Neural-network predictions for known or invented materials

| compound | space group | system | method | remark | result |
|---|---|---|---|---|---|
| a-(SnO2)0.767(Ga2O3)0.111(GeO2)0.122 | - | - | ML-r2SCAN+rVV10 | a learned potential made the glass | Young's modulus 123 GPa |
| LaGaTe2 | P63/mmc | - | ML-r2SCAN | - | electron effective mass 0.54 electron masses |
| a-Ga59Ge22Si6As13 (at.%) | - | - | ML-r2SCAN+D3 | a learned potential made the glass | predicted gap without tail states 1.59 eV |
| SnIn2O4(0 1 0) surface | No. 7 | from the bulk band edges | ML-r2SCAN | - | ionization energy 5.35 eV |
| BiGa2Rb4Sb3 | No. 63 | temperature: 300 | ML-r2SCAN+rVV10 | - | mean lattice thermal conductivity with one isotope of each element at 300 K by the Boltzmann equation in r2SCAN 0.41 W/(m K) |
| Mg2TeSe | No. 160 | - | ML-r2SCAN and r2SCAN+rVV10 | - | static dielectric constant 7.1 |
| Mo13C18 | No. 189 | - | ML-r2SCAN | - | bulk modulus 358 GPa |
| BaSnO3 | I4/mcm | interstitial O | ML-r2SCAN with HSE06 band edges | further charges may be stable | transition level above valence band (+1/0) 0.71 eV |
| SrNi2Cu | R3m | (01-15) surface | ML-r2SCAN | - | adsorption energy of H by r2SCAN -0.78 eV |
| Pt10FeMn | No. 12 | - | ML-r2SCAN | without LO-TO splitting | highest zone-center phonon 220 cm⁻¹ |
| Y15Al5Te8As16Ir4 | No. 131 | - | ML-r2SCAN | - | formation energy -1.30 eV per atom |
| β-AlxIn1−xGaO3 (x = 0.75)–β-(AlxGa1−x)2O3 (x = 0.75) heterointerface, strained to β-Ga2O3 (−201) | - | - | an ML model of a dielectric-dependent hybrid + SOC | this method failed a lab check | hole barrier from the first layer into the second 0.42 eV |